Machine-learning estimates, not calculations

thallium(10-11)/zirconium diboride (10-11) stack
functional: ML-estimated r2SCAN+rVV10
separation work: 1.5 J/m2